| formula | symmetry | method | remark | highest optical phonon frequency at Γ [cm⁻¹] |
|---|---|---|---|---|
| C16H10ClNO2 | C2 | ML-r²SCAN | without LO-TO splitting | 3163 |